| compound | theory | unrelaxed work of separation [J/m²] |
|---|---|---|
| CoSi₂ (111)–single-layer arsenene interface | ML-r²SCAN+rVV10 | 0.8 |
| Td-MoTe₂–single-layer MoSi₂N₄ interface | ML-r²SCAN+rVV10 | 0.3 |